Properties predicted by machine learning for real and hypothetical materials (not simulated directly):

When a native Na interstitial in NaBiO₃ (space group R3̄, #148) is calculated with ML-DFT-HSE06 (remark: further charges may be stable), the transition level above valence band (+1/0) is 2.59 eV.
When O replacing N in SrCN₂ (space group R3̄m, #166) is calculated with ML-r²SCAN with HSE06 band edges (remark: further charges may be stable), the transition level above valence band (+1/0) is 3.03 eV.